Machine-learning estimates, not calculations

hexagonal KSnAs (101̄0) on an orthorhombic PdSe₂ (001) substrate was studied in surrogate r2SCAN+rVV10, where its ideal work of separation (W_sep) equals 0.7 J m⁻².
Within surrogate r2SCAN+rVV10, Pbcn W2C(010) on R-3m CdCN2(01-12) (remark: this method failed a lab check: work of separation) is found to have an ideal work of separation (W_sep) of 2.1 J m⁻².
Within surrogate r2SCAN+rVV10, trigonal Te (101̄0) on a hexagonal SrAgP (101̄4) substrate is found to have an ideal work of separation (W_sep) of 1 J m⁻².
Within surrogate r2SCAN+rVV10, hexagonal Nd (0001) on a monoclinic Zn₂V₂O₇ (021) substrate (remark: this method failed a lab check: work of separation) is found to have an ideal work of separation (W_sep) of 2.8 J m⁻².
Within surrogate r2SCAN+rVV10, hexagonal CuS (0001) on an orthorhombic OsP₂ (010) substrate (remark: this method failed a lab check: work of separation) is found to have an ideal work of separation (W_sep) of 1.3 J m⁻².
Within surrogate r2SCAN+rVV10, orthorhombic Cr₃C₂ (001) on a CsCl-type SmRh (110) substrate is found to have an ideal work of separation (W_sep) of 3.5 J m⁻².
Within surrogate r2SCAN+rVV10, Fm-3m Cu(100) on Im-3m W(110) is found to have an ideal work of separation (W_sep) of 4.6 J m⁻².
Within surrogate r2SCAN+rVV10, Cmcm TiSi2(001) on Cmcm Pd3Te2(010) is found to have an ideal work of separation (W_sep) of 2.4 J m⁻².
hexagonal Ho (101̄0) on a MoSi2-type TaNi₂ (112) substrate was studied in surrogate r2SCAN+rVV10, where its ideal work of separation (W_sep) equals 4.1 J m⁻².
Cmcm ZrGe2(010) on I4/mmm NbGa3(112) was studied in surrogate r2SCAN+rVV10, where its ideal work of separation (W_sep) equals 3.2 J m⁻².
Within surrogate r2SCAN+rVV10, cubic TiN (100) on a tetragonal LuPO₄ (110) substrate (remark: this method failed a lab check: work of separation) is found to have an ideal work of separation (W_sep) of 0.8 J m⁻².
Fm-3m Cu(110) on P4132 Ta3Al2C(110) was studied in surrogate r2SCAN+rVV10, where its ideal work of separation (W_sep) equals 3.9 J m⁻².
cubic HoTl (111) on a hexagonal Be (0001) substrate was studied in surrogate r2SCAN+rVV10, where its ideal work of separation (W_sep) equals 2.2 J m⁻².
Within surrogate r2SCAN+rVV10, cubic CoAl (110) on a hcp Tl (101̄0) substrate is found to have an ideal work of separation (W_sep) of 1.6 J m⁻².
rock-salt KF (100) on a monoclinic SrSiO₃ (111̄) substrate was studied in surrogate r2SCAN+rVV10, where its ideal work of separation (W_sep) equals 0.5 J m⁻².
Within surrogate r2SCAN+rVV10, cubic Mo₃Ga (110) on a D022 NbGa₃ (101) substrate is found to have an ideal work of separation (W_sep) of 4.5 J m⁻².